{"formula": "Mg(0001)/PbO(001)", "xc": "ML-r²SCAN+rVV10", "remark": "this method failed a lab check", "work of separation [J/m²]": 0.29}